Rough figures, taken from calculations and perturbed at random

The F-Mg pair (F(O)–Mg(Hf)) in polar orthorhombic HfO2 in Pca21 was studied in approximate HSE06, where its binding energy (positive if they attract) (F_O(-1) + Mg_Hf(-2) → F_O–Mg_Hf(-3)) equals 0.19 eV.

Within approximate HSE06, the F-N pair (F(S)–N(S)) in 2H-MoS2 is found to have a binding energy (positive if they attract) (between neutral defects) of 1.64 eV.

The Ca-P pair (Ca(Ga)–P(N)) in hexagonal GaN was studied in approximate HSE06 (remark: Ca_Ga–P_N(+5) can rearrange into a lower defect; Ca_Ga–P_N(+5) may not be converged; Ca_Ga–P_N can rearrange into a lower defect), where its binding energy (positive if they attract) (Ca_Ga(+1) + P_N(+1) + 3 h⁺ → Ca_Ga–P_N(+5)) equals 2.5 eV.

Within approximate HSE06, the Nb-F pair (Nb(Zr)–F(i)) in m-ZrO2 (remark: Nb_Zr–F_i can rearrange into a lower defect; F_i can rearrange into a lower defect) is found to have a binding energy (positive if they attract) (Fermi level at the conduction band's bottom) of 0.01 eV.

The vacancy-H pair (Vac(F)–H(i)) in α-CaF2 was studied in approximate HSE06, where its binding energy (positive if they attract) (v_F(+1) + H_i(+1) → v_F–H_i(+2)) equals -0.2 eV.

The Sn-H pair (Sn(Ga)–H(i)) in beta-Ga2O3 was studied in approximate HSE06, where its binding energy (positive if they attract) (Fermi level at the host's own trapped hole's level) equals -0.33 eV.

Within approximate HSE06, the vacancy-O pair (Vac(Si)–O(i)) in Si-I is found to have a binding energy (positive if they attract) (Fermi level at the valence band's top) of 1.59 eV.

Within approximate HSE06, the Mg-Y pair (Mg(Al)–Y(Al)) in alpha-Al2O3 is found to have a binding energy (positive if they attract) (Mg_Al(+1) + Y_Al(+1) → Mg_Al–Y_Al(+2)) of 0.01 eV.

Within approximate HSE06, a vacancy of Al next to interstitial H in rhombohedral LaAlO3 in R-3c is found to have a binding energy (positive if they attract) (v_Al(-3) + H_i(+1) → v_Al–H_i(-2)) of 2.31 eV.

Within approximate HSE06, the Cu-Si pair (Cu(Ga)–Si(As)) in zinc blende GaAs in F-43m (remark: Cu_Ga–Si_As can rearrange into a lower defect) is found to have a binding energy (positive if they attract) (Fermi level at mid-gap) of -0.38 eV.

The vacancy-H pair (Vac(O)–H(i)) in antiferrodistortive SrTiO3 was studied in approximate HSE06 (remark: sensitive to the host's soft mode; the perfect host can distort, which the reference lacks; the atom fills the vacancy), where its binding energy (positive if they attract) (Fermi level at the conduction band's bottom) equals 1.98 eV.

Within approximate HSE06, the Al-N pair (Al(Ge)–N(O)) in α-quartz GeO2 (remark: Al_Ge–N_O(+2) has rearranged away from the named sites; the host may rearrange around Al_Ge–N_O(+2); the host may rearrange around N_O(+2)) is found to have a binding energy (positive if they attract) (Fermi level at the host's own trapped hole's level) of 1.53 eV.

Within approximate HSE06, the C-C pair (C(N)–C(N)) in sinoite (Si2N2O) is found to have a binding energy (positive if they attract) (C_N(-1) + C_N(0) → C_N–C_N(-1)) of -0.19 eV.

Within approximate HSE06, the Cl-P pair (Cl(C)–P(Si)) in 4H-SiC in P63mc is found to have a binding energy (positive if they attract) (Cl_C(-1) + P_Si(+1) → Cl_C–P_Si(0)) of 1.39 eV.

Al on C's site next to Sn on C's site in C in Fd-3m was studied in approximate HSE06, where its binding energy (positive if they attract) (Al_C(-1) + Sn_C(0) → Al_C–Sn_C(-1)) equals -2.17 eV.

Within approximate HSE06, the N-Zr pair (N(O)–Zr(Si)) in alpha-quartz SiO2 is found to have a binding energy (positive if they attract) (N_O(+1) + Zr_Si(0) + h⁺ → N_O–Zr_Si(+2)) of 1.69 eV.

Within approximate HSE06, N on P's site next to Zn on In's site in zinc-blende InP in F-43m is found to have a binding energy (positive if they attract) (N_P(0) + Zn_In(-1) → N_P–Zn_In(-1)) of 0.02 eV.

The N-Zr pair (N(O)–Zr(Sc)) in cubic Sc2O3 was studied in approximate HSE06, where its binding energy (positive if they attract) (N_O(0) + Zr_Sc(+1) → N_O–Zr_Sc(+1)) equals 0.12 eV.

Within approximate HSE06, the Y-Y pair (Y(Ti)–Y(Ti)) in anatase TiO2 in I41/amd (remark: the host may rearrange around Y_Ti–Y_Ti(+2); the host may rearrange around Y_Ti(+1)) is found to have a binding energy (positive if they attract) (Y_Ti(+1) + Y_Ti(+1) → Y_Ti–Y_Ti(+2)) of 0.29 eV.

The vacancy-vacancy pair (Vac(In)–Vac(O)) in c-In2O3 was studied in approximate HSE06, where its binding energy (positive if they attract) (between neutral defects) equals 3.45 eV.

Within approximate HSE06, the Mg-Sc pair (Mg(Hf)–Sc(Hf)) in monoclinic ordered Hf0.5Zr0.5O2 in Pc (an ordered alloy) (remark: the host may rearrange around Mg_Hf–Sc_Hf(0); the host may rearrange around Mg_Hf(+1); a lower state of Mg_Hf(+1) may be missing) is found to have a binding energy (positive if they attract) (Mg_Hf(+1) + Sc_Hf(-1) → Mg_Hf–Sc_Hf(0)) of 0.97 eV.

Within approximate HSE06, the Sb-vacancy pair (Sb(Sn)–Vac(O)) in rutile SnO2 is found to have a binding energy (positive if they attract) (Sb_Sn(+1) + v_O(+2) → Sb_Sn–v_O(+3)) of -1.29 eV.

The Y-H pair (Y(Sn)–H(i)) in tetragonal SnO was studied in approximate HSE06, where its binding energy (positive if they attract) (Y_Sn(+1) + H_i(+1) + 2 e⁻ → Y_Sn–H_i(0)) equals 1.61 eV.

The Hf-H pair (Hf(Y)–H(i)) in cubic Y2O3 was studied in approximate HSE06, where its binding energy (positive if they attract) (between neutral defects) equals 4.01 eV.